Surrogate-model predictions

Within ML-estimated HSE06, the Li_Al-Sc_Al pair in corundum (Al2O3) is found to have a binding energy associated with Li_Al(-2) + Sc_Al(0) → Li_Al–Sc_Al(-2) of 0.21 eV.
A Li interstitial paired with a N interstitial in monoclinic HfO2 was studied in estimated HSE06, where its complex binding energy, Li_i(+1) + N_i(-3) → Li_i–N_i(-2) equals 1.29 eV.
Within estimated HSE06, interstitial Sn in charge state +1 in silicon is found to have a migration enthalpy of 1.17 eV.
Within ML-predicted HSE06, N in place of one O atom beside C in place of one La atom in hexagonal La2O3 is found to have a binding energy with the Fermi level at the conduction band's bottom of -0.25 eV.
A P atom occupying an O site beside a Ga atom occupying a Zr site in HfZrO4 (space group Pc) (an ordered alloy) was studied in ML-predicted HSE06, where its binding energy of the complex formed via Ga_Zr(-1) + P_O(+3) → Ga_Zr–P_O(+2) equals 2.29 eV.
A C interstitial beside Zn in place of one Si atom in 4H-SiC (space group P63mc) was studied in ML-HSE06, where its pair binding energy at total charge -2 equals 0.84 eV.
Within estimated HSE06, the nearest-neighbour pair of the Mn_Al substitutional defect and the Si_Al substitutional defect in wurtzite AlN (space group P63mc) is found to have a binding energy (Fermi level at the conduction band's bottom) of 0.55 eV.
Within ML-estimated HSE06, B on Ga's site next to B on Ga's site in wurtzite GaN is found to have a charge-conserving binding energy for B_Ga(0) + B_Ga(0) → B_Ga–B_Ga(0) of -0.05 eV.
Within ML-estimated HSE06, a complex of sodium at a gallium site and a Cl_i interstitial in beta-Ga2O3 (space group C2/m) is found to have a binding energy associated with Na_Ga(-2) + Cl_i(+1) → Na_Ga–Cl_i(-1) of 1.61 eV.
Vacancy-mediated Fe diffusion in In2O3 (space group Ia-3) (bixbyite, on In's site, paired with a vacancy of In, charge -1) was studied in ML-estimated HSE06, where its energy barrier for diffusion (excluding formation) equals 2.42 eV.
Within ML-predicted HSE06, Ag on C's site next to Sn on C's site in diamond is found to have a binding energy in the neutral charge state of 3.14 eV.
W in place of one Zr atom beside Ta at a Zr site in monoclinic ZrO2 was studied in estimated HSE06, where its binding energy in the neutral charge state equals 0.14 eV.
Within ML-predicted HSE06, a molybdenum atom occupying a gallium site next to a scandium atom occupying a gallium site in zinc-blende GaAs is found to have a binding energy in the neutral charge state of 0.09 eV.
The 1NN complex of Y on the Ge sublattice with one Sb atom in place of a host Ge atom in germanium was studied in surrogate HSE06, where its binding energy at E_F = the valence band's top equals 0.47 eV.
Within ML-HSE06, one Li atom in place of a host Ge atom in the first coordination shell of Si on the Ge sublattice in rutile GeO2 (space group P42/mnm) is found to have a Fermi-level-dependent binding energy at mid-gap of 0.15 eV.
Migration of interstitial Fe in LaAlO3 (space group R-3c) (rhombohedral, charge +3) was studied in surrogate HSE06, where its migration barrier equals 2.1 eV.
One Si atom in place of a host O atom next to one Na atom in an interstitial position in α-quartz SiO2 was studied in ML-predicted HSE06, where its binding energy for all-neutral constituents equals 3.91 eV.
A complex of a niobium atom occupying a silicon site and substitutional yttrium on the silicon sublattice in β-Si3N4 was studied in ML-predicted HSE06, where its equilibrium binding energy at the conduction band's bottom equals -0.43 eV.